amorphous Al46Mg28Si26 oxide by an ML model of a learned potential → density (d) 2.70 g cm⁻³
glassy Al0.52Si0.38Sc0.07Sr0.03OxNy (N/(N+O) = 0.3) by an ML model of a learned potential → density (d) 2.96 g cm⁻³
glassy Al2O3-La2O3-SiO2-TiO2 (33 mol% La2O3, 19.1 mol% SiO2 and 7 mol% TiO2, balance Al2O3) by an ML model of a learned potential → density (d) 4.36 g cm⁻³
amorphous Au45La41Ta11Si3 oxide by an ML model of a learned potential → density (d) 5.85 g cm⁻³
amorphous La67Si26Al7 oxynitride with 8% N by an ML model of a learned potential → density (d) 5.32 g cm⁻³
glassy As3Ge4Sb13Se80 by an ML model of a learned potential → density (d) 4.51 g cm⁻³
glassy Si0.76Ta0.16Y0.08OxNy (N/(N+O) = 0.28) by an ML model of a learned potential → density (d) 3.67 g cm⁻³
glassy Si0.57Al0.43OxNy (N/(N+O) = 0.27) by an ML model of a learned potential → density (d) 2.71 g cm⁻³